Estimates, from a fitted model

# ML-estimated H_V [GPa]; ML-estimated bulk modulus [GPa]; ML-estimated thermal conductivity [W/(m K)]
Mg₆Co₃S₂F₁₄ is 4.9, 92, 3.19
Ta0.96Re0.04 is 2.3, 208, 35.5
Ti0.9W0.1C is 31, 255, 30.4
ZnGeN₁.₈₈As₀.₁₂ is 14, 172, 15.7
NdTb2NbO7 (space group Cmcm) is 9, 140, 0.90
Ti₀.₇Mn₀.₃C is 29, 247, 23.8
Rh₃Si₂ is 9, 217, 22.6
ZrCoO₃ is 8, 172, 4.49